Zn4CdSe5 (R3m, rhombohedral), Zn_i diffusion, ion charge: 2, path: the easiest; ML-HSE06 on a learned potential's paths; barrier height for migration 0.7 eV